# Machine-learning estimates for known or invented materials (not calculations)

formula & symmetry & system & theory & remark & result \\
\hline
Ni2In deposited on 6H-SiC (0001) & - & - & ML-r²SCAN & - & γ_int 0.71 J/m^2 \\
Sr3Ti3Ag3Rh7O & I4/mmm & - & ML-r²SCAN & - & Drude plasma frequency 3.09 eV \\
cubic ZnSe (110) with a rhombohedral As (0001) overlayer & - & - & ML-r2SCAN+rVV10 & this method failed a lab check & work of separation 0.25 J/m^2 \\
triclinic Cu2Al3HfTe4Se3 & P-1 & boron incorporated on the tellurium sublattice (B_Te) & ML-HSE & further charges may be stable & charge-state transition level (0/-1) referenced to the VBM 0.33 eV \\
tetragonal AgCuHf & P4/nmm & - & ML-r²SCAN & - & estimated bandgap 0.00 eV \\
amorphous Al0.51Si0.27Hf0.22O1.745 & - & - & ML-r2SCAN+rVV10 & a learned potential made the glass & density ρ 4.48 g/cc \\
monoclinic Bi24GaY7O48 & P21 & - & ML-r²SCAN & without LO-TO splitting & maximum zone-center phonon frequency (no LO-TO splitting) 685 cm^-1 \\
tetragonal SnGe2O6 & P42/mnm & - & ML-HSE & - & estimated bandgap 3.24 eV \\
cubic PtHgGdNaCs4Cl12 & Fm-3m & strontium incorporated on the sodium sublattice (Sr_Na) & ML-r2SCAN+rVV10 with HSE06 band edges & further charges may be stable & charge-state transition level (+1/0) referenced to the VBM 2.63 eV \\
Al0.8125Ga0.1875As/Al0.8125Ga0.1875As0.5625P0.4375 on InP(001) & - & - & ML-HSE06+SOC & this method failed a lab check & conduction band offset (second layer relative to the first layer) -0.20 eV \\
hexagonal Pb3Ni2Co2Lu6Sr8 & P-6m2 & - & ML-r²SCAN & - & shear elastic modulus 21.6 GPa \\
amorphous Y0.91Hf0.09O1.545 & - & - & ML-r2SCAN+rVV10 & a learned potential made the glass & ΔE_form -3.77 eV atom⁻¹ \\
La3S4 deposited on O-terminated diamond (110) & - & - & ML-r²SCAN & - & γ_int -1.81 J/m^2 \\
Li6MnBr8 & Fm-3m & (331) surface & ML-r2SCAN+U & - & γ_surf 0.23 J/m^2 \\
monoclinic Ag2PoS3 (001) surface & Cc & - & ML-RPBE & - & energy of hydrogen adsorption with the revised Perdew–Burke–Ernzerhof (RPBE) functional 0.33 eV \\
RbNiAl2(PO4)3·2H2O & C2/c & at 300 K & ML-r2SCAN+U & - & kL (no isotope scattering) 2.25 W/mK \\
monoclinic B2SeS2 (30-1) surface & C2/c & - & ML-r2SCAN+rVV10 & - & γ_surf 0.24 J/m^2 \\
Na2CeInFeF10 & C2/c & - & ML-r2SCAN+U & - & shear elastic modulus 23.5 GPa \\
Ta2In5Ni10Bi2Se8 & Cmmm & - & ML-r2SCAN+rVV10 & - & estimated bandgap 0.00 eV \\
Cu3Au(111) on W2C(101) (ζ-Fe2N structure) & - & - & ML-r2SCAN+rVV10 & this method failed a lab check & work of separation 3.22 J/m^2 \\
trigonal V4Ba5O15 & P-3m1 & - & ML-r²SCAN & - & isotopically pure average lattice thermal conductivity at room temperature (r2SCAN, BTE) 1.31 W/mK \\
CsCuMoTe4 & I-4 & - & ML-r2SCAN+rVV10 & - & E_form -0.38 eV atom⁻¹ \\
Rh (111) on top of MgAl2O4 (001) & - & - & ML-r2SCAN+rVV10 with HSE06 band edges & - & ΦBn 3.63 eV \\
tetragonal SnCaS2 & I41/amd & - & ML-HSE & - & E_form -1.37 eV atom⁻¹ \\